Machine-learning estimates, not calculations

compound, functional, remark, W_sep [J/m^2]
Si-ended A15-type Mo3Si(110)–NiAl(110) interface, ML-r²SCAN+rVV10, "this method has passed no lab check, and failed one on pairs that react", 3.06